Machine-learning estimates (not calculations)

- Eu6TeSe8 (Fm-3m), Te and Eu on each other's sites, charge: 0: ML-r2SCAN E_f (close antisite pair) 3.02 eV
- Th₃GeO₄ (#123), paired Th-on-Ge and Ge-on-Th antisites, charge: 0: ML-r2SCAN E_f (close antisite pair) 8.21 eV
- Sn₂V₃S₆ (#148), paired S-on-Sn and Sn-on-S antisites, charge: 0: ML-r2SCAN+rVV10 E_f (close antisite pair) 3.08 eV
- V5Se2S6 (C2), S and V on each other's sites, charge: 0: ML-r2SCAN+rVV10 E_f (close antisite pair) 5.26 eV
- HfMgS₃ (#62), paired Hf-on-Mg and Mg-on-Hf antisites, charge: 0: ML-r2SCAN+rVV10 E_f (close antisite pair) 1.00 eV
- TiTaSbO₆ (#33), paired Sb-on-Ta and Ta-on-Sb antisites, charge: 0: ML-r2SCAN E_f (close antisite pair) 1.99 eV
- In₇BN₈ (#8), paired In-on-B and B-on-In antisites, charge: 0: ML-r2SCAN E_f (close antisite pair) -0.63 eV
- Cs₃Se₄ (#176), paired Cs-on-Se and Se-on-Cs antisites, charge: 0: ML-r2SCAN+rVV10 E_f (close antisite pair) 2.63 eV
- GeTiO₄ (#152), paired Ge-on-Ti and Ti-on-Ge antisites, charge: 0: ML-r2SCAN E_f (close antisite pair) 0.15 eV
- ordered Ge₀.₄Si₀.₆Se (#2), paired Ge-on-Si and Si-on-Ge antisites, charge: 0: ML-r2SCAN+rVV10 E_f (close antisite pair) 0.43 eV
- PdFe (#194), paired Fe-on-Pd and Pd-on-Fe antisites, charge: 0: ML-r2SCAN E_f (close antisite pair) 0.48 eV
- Sr2Sc4TeSe7 (P21), Sc and Sr on each other's sites, charge: 0: ML-r2SCAN E_f (close antisite pair) 1.60 eV